Approximate values from a learned model for real and hypothetical materials (not first-principles results):

crystal, space group, system, functional, result
monoclinic Ba₄NiV₁₀O₃₀, C2, -, ML-r²SCAN+U shifted to the HSE06 gap, lowest photon energy with direct absorption coefficient α_dir ≥ 10 μm⁻¹ 4.48 eV
P6₃/mmc Tc(0001) on top of I4/mmm Sr₄P₂O(001), -, -, ML-r²SCAN+rVV10, shortest distance across the interface 2.56 Å
monoclinic Ca₂P₂Se₆, P2₁/c, silicon substitutional on phosphorus (SiP), "ML-r²SCAN, against HSE06's band edges", energy separation between the deepest defect level and the nearest band edge 0.56 eV
trigonal K₂NaRhCl₆, P-3m1, -, ML-r²SCAN+rVV10 shifted to the HSE06 gap, νd 23.5